Machine-learning estimates, not calculations

2H-MoS2, complex of Re on the Mo site and Re on the Mo site (Re(Mo)–Re(Mo)); ML-estimated HSE06 (remark: shallow levels aren't counted); (+2/+1) CTL above the VBM 0.43 eV